crystal & theory & interfacial energy γ [J/m^2] \\
\hline
YNi$_3$/4H-SiC(0001) Schottky contact & ML-r2SCAN & 1.09 \\